Machine-learning estimates, not calculations

When Ba5Nb4O15(0001) [P-3m1] with a LiPd(10-10) [P-6m2] overlayer is calculated with ML-estimated r2SCAN+rVV10 (remark: this method failed a lab check: work of separation), the ideal work of separation (W_sep) is 1.33 J/m^2.
We ran ML-estimated r2SCAN+rVV10 on LiPb(11-20) [R-3m] with a Ra(100) [Im-3m] overlayer and found that its ideal work of separation (W_sep) is 1 J/m^2.
When Re(0001) [P6_3/mmc] with a TiSb2(110) [I4/mcm] overlayer is calculated with ML-estimated r2SCAN+rVV10, the ideal work of separation (W_sep) is 3.26 J/m^2.
We ran ML-estimated r2SCAN+rVV10 on ZrO2(111) [Fm-3m] with a TaB2(0001) [P6/mmm] overlayer (remark: this method failed a lab check: work of separation) and found that its ideal work of separation (W_sep) is 2.01 J/m^2.
We ran ML-estimated r2SCAN+rVV10 on CaBr2(010) [Pnnm] with a Rh(110) [Fm-3m] overlayer (remark: this method failed a lab check: work of separation) and found that its ideal work of separation (W_sep) is 0.83 J/m^2.
We ran ML-estimated r2SCAN+rVV10 on FeAl6(100) [Cmcm] with a TbHg(110) [Pm-3m] overlayer and found that its ideal work of separation (W_sep) is 2.31 J/m^2.
When LaInO3(100) [Pnma] with a CuAu3(100) [Pm-3m] overlayer is calculated with ML-estimated r2SCAN+rVV10 (remark: this method failed a lab check: work of separation), the ideal work of separation (W_sep) is 1.35 J/m^2.
We ran ML-estimated r2SCAN+rVV10 on FeP2(010) [Pnnm] with a ScAl3N4(010) [Cm] [wurtzite (11-20)] overlayer and found that its ideal work of separation (W_sep) is 2.05 J/m^2.
When P-6m2 ZrTe(10-11) on Pbcm CaNb2O4(010) is calculated with ML-estimated r2SCAN+rVV10 (remark: this method failed a lab check: work of separation), the ideal work of separation (W_sep) is 0.9 J/m^2.
We ran ML-estimated r2SCAN+rVV10 on Rb2TeCl6(111) [Fm-3m] with a Li2CeN2(0001) [P-3m1] overlayer and found that its ideal work of separation (W_sep) is 0.81 J/m^2.
We ran ML-estimated r2SCAN+rVV10 on TaB2(10-11) [P6/mmm] with a PtGe2(110) [Pnnm] overlayer and found that its ideal work of separation (W_sep) is 2.15 J/m^2.
We ran ML-estimated r2SCAN+rVV10 on PtSe2(0001) [P-3m1] with a Bi3Se4(0001) [R-3m] overlayer and found that its ideal work of separation (W_sep) is 0.28 J/m^2.
When the LaScO3(100)/Os(0001) interface is calculated with ML-estimated r2SCAN+rVV10 (remark: this method failed a lab check: a work of adhesion's change between two substrates), the separation work is 1.65 J/m^2.
When Pm-3m MgPd(111) on P63/mmc PtSn(10-11) is calculated with ML-estimated r2SCAN+rVV10, the ideal work of separation (W_sep) is 2.74 J/m^2.
We ran ML-estimated r2SCAN+rVV10 on the Ta-terminated Ta2AlC(0001)/Al(001) interface (remark: this method has passed no lab check, and failed one on pairs that react) and found that its separation work is 4.31 J/m^2.
When Ta2Se(001) [P4/nmm] with a NiAl(111) [Pm-3m] overlayer is calculated with ML-estimated r2SCAN+rVV10, the ideal work of separation (W_sep) is 1.26 J/m^2.